Task: estimate the ML-r²SCAN result for amorphous Hf₂₁.₄Y₁₁.₉Nb₁.₈O₆₅ (remark: a learned potential made the glass).
Answer: ε(0) 19.8